Estimates for ideal, clean interfaces

Calculations on P4/mmm CoPt(001) on Pm-3m KTaO3(100) with ML-r2SCAN+rVV10 (remark: this method failed a lab check: work of separation) yield a separation work of 0.35 J/m².
With ML-r2SCAN+rVV10, we obtain for the Ir$_3$Ge$_7$(100)/RuAs$_2$(101) interface (remark: this method failed a lab check: work of separation) a separation work of 2.31 J/m².
With ML-r2SCAN+rVV10, we obtain for R-3m MoB2(10-14) on I41md NbP(001) a separation work of 3.83 J/m².
Calculations on the fcc Co(111)/AlInP$_2$(001) [zincblende (100)] interface with ML-r2SCAN+rVV10 (remark: this method failed a lab check: work of separation) yield a separation work of 1.81 J/m².
Calculations on the Ni$_3$Se$_2$(10-11)/BeTe(110) interface with ML-r2SCAN+rVV10 (remark: this method failed a lab check: work of separation) yield a separation work of 0.37 J/m².
With ML-r2SCAN+rVV10, we obtain for the InTe(110)/Ba$_3$SnO(110) interface a separation work of 1.2 J/m².
Calculations on a film of Sr(001) on V-terminated aluminium diboride-structured VB$_2$(0001) with ML-r2SCAN+rVV10 (remark: this method has passed no lab check, and failed one on pairs that react) yield an ideal work of separation (W$_{sep}$) of 1.61 J/m².
Calculations on Pm-3m Cu3Au(100) on P21/m HfSe3(101) with ML-r2SCAN+rVV10 (remark: this method failed a lab check: work of separation) yield a separation work of 1.86 J/m².
Calculations on P63/mmc Ti3AlC2(0001) on Pm-3m PrMg(100) with ML-r2SCAN+rVV10 yield a separation work of 2.4 J/m².
With ML-r2SCAN+rVV10, we obtain for a film of Sn(100) on C-terminated antiperovskite-structured Ti$_3$AlC(111) (remark: this method has passed no lab check, and failed one on pairs that react) an ideal work of separation (W$_{sep}$) of 2.09 J/m².
With ML-r2SCAN+rVV10, we obtain for the As(0001)/BaPdS$_2$(110) interface (remark: this method failed a lab check: work of separation) a separation work of 0.36 J/m².
With ML-r2SCAN+rVV10, we obtain for the YIr$_2$(111)/Ti$_6$Ge$_5$(110) interface a separation work of 4.27 J/m².